Estimates, from a fitted model

Thanks — so InCu<sub>0.9</sub>Ag<sub>0.1</sub>S<sub>2</sub> has an ML-estimated refractive index n of 2.76, right?
Thanks — so KZnSiHO4 has an ML-estimated refractive index n of 1.58, right?